{"formula": "C3H5N5O", "sg": "P21/c", "xc": "ML-r²SCAN shifted to the HSE06 gap", "absorption coefficient at 589 nm from direct transitions [per μm]": 0.0}
{"formula": "triclinic Fr2Rb2UI7Cl", "sg": "P-1", "xc": "ML-r2SCAN", "r2SCAN gap without SOC [eV]": 1.26}